Machine-learning estimates for real and hypothetical materials (not first-principles results).

Within ML-RPBE, the (1 1 0) Zr₁₃C₂ surface (Fm3̄m, No. 225) is found to have a surface energy of 1.57 J/m².
Within ML-r²SCAN, Ga₃ZnBa (Cmcm, No. 63) is found to have a plasma frequency of 4.75 eV.
Within ML-r²SCAN, the (1 0 1̄) NbCs₂F₇ surface (C2/c, No. 15) (from the bulk band edges) is found to have an ionization energy of 8.12 eV.
melt-quenched amorphous Ti₀.₈₄Zr₀.₁₆O₁.₃₁N₀.₄₆ was studied in ML-r2SCAN+rVV10 (remark: a learned potential made the glass), where its formation energy equals -2.84 eV/atom.
Within an ML model of a dielectric-dependent hybrid + SOC, the CaSnO₃/KTaₓSb₁₋ₓO₃ (x = 0.75) interface, pseudomorphic on AgNbO₃(001) (remark: this method failed a lab check) is found to have a hole barrier from the first layer into the second of -0.29 eV.
Within ML-r²SCAN, the (1 0 1̄) Hf₃Lu₂ surface (P2₁/m, No. 11) is found to have a surface energy of 1.45 J/m².
the (1 1 1) cubic perovskite PbGeO₃ surface (from the bulk band edges) was studied in ML-HSE06, where its ionization energy equals 6.07 eV.
Within ML-r2SCAN+rVV10, InSe monolayer/Bi(011̄2) is found to have a unrelaxed work of separation of 0.29 J/m².